Estimated by a model fitted to DFT

Ir4Si5(001)/TiTc(100) stack by estimated r2SCAN+rVV10 → work of separation 5.38 J m⁻²
LaSe(100)/TiW(110) [bcc (110)] stack by estimated r2SCAN+rVV10 → work of separation 1.97 J m⁻²
Ti2O3(0001)/Ni3B(010) stack by estimated r2SCAN+rVV10 → work of separation 3.41 J m⁻²
Sn(100)/4H-type SiC(10−10) interface by estimated r2SCAN+rVV10 (remark: this method failed its lab check) → work of separation 2.17 J m⁻²
Xe(111)/BaCu2O2(100) stack by estimated r2SCAN+rVV10 → work of separation 0.2 J m⁻²
NbAu2(11-20)/Nb2Se9(001) stack by estimated r2SCAN+rVV10 (remark: this method failed a lab check: work of separation) → work of separation 1.78 J m⁻²
LaNi2(100)/Ni(111) stack by estimated r2SCAN+rVV10 → work of separation 3.48 J m⁻²
Pm-3n Nb3Pt(110) on P63/mmc Tl(0001) by estimated r2SCAN+rVV10 → work of separation 2.23 J m⁻²
δ-NbN(100)/Ni2In3(0001) stack by estimated r2SCAN+rVV10 → work of separation 1.41 J m⁻²
Ti2GaC(0001)/Fe4N(110) stack by estimated r2SCAN+rVV10 → work of separation 4.58 J m⁻²
Nd2O3(01-11)/HgF2(111) stack by estimated r2SCAN+rVV10 → work of separation 2.12 J m⁻²
Im-3m Ir3Ge7(110) on Im-3m Li(110) by estimated r2SCAN+rVV10 → work of separation 2.39 J m⁻²
TiAl(001)/AgGaSe2(103) stack by estimated r2SCAN+rVV10 (remark: this method failed a lab check: work of separation) → work of separation 3.24 J m⁻²
V3B2(201)/Cr3C2(001) stack by estimated r2SCAN+rVV10 → work of separation 5.49 J m⁻²
Ta2C(0001)/tetragonal BaTiO3(100) stack by estimated r2SCAN+rVV10 (remark: this method failed a lab check: work of separation) → work of separation 2.98 J m⁻²
Pa(101)/NaBr(100) stack by estimated r2SCAN+rVV10 (remark: this method failed a lab check: work of separation) → work of separation 0.66 J m⁻²
B13C2(01-12)/Co2MnGa(110) stack by estimated r2SCAN+rVV10 → work of separation 3.8 J m⁻²
ScGe(010)/Pd20Te7(01-12) stack by estimated r2SCAN+rVV10 → work of separation 2.56 J m⁻²
Im-3m W(100) on P42/mnm MgSb2O6(001) by estimated r2SCAN+rVV10 (remark: this method failed a lab check: work of separation) → work of separation 5 J m⁻²
FePt(101)/BaMoO4(101) stack by estimated r2SCAN+rVV10 (remark: this method failed a lab check: work of separation) → work of separation 0.55 J m⁻²
tetragonal HfO2(001)/Pb2ZrTiO6(110) [perovskite (100)] stack by estimated r2SCAN+rVV10 → work of separation 1.72 J m⁻²
SrCl2(111)/YOF(0001) stack by estimated r2SCAN+rVV10 → work of separation 0.31 J m⁻²
I4/mmm TiH2(101) on P6/mmm ScB2(0001) by estimated r2SCAN+rVV10 → work of separation 5.45 J m⁻²
Pmn21 Te2SO7(010) on P42/nmc HgI2(001) by estimated r2SCAN+rVV10 → work of separation 0.1 J m⁻²